Estimates, from a fitted model

# ML-estimated isotropic shear modulus of Fe0.22Co3.78: 91 GPa
IIRC the ML-estimated rigidity of Sr0.2Mg1.8Ge0.44Ca0.55Bi0.01 (#225) is around 25.7 GPa.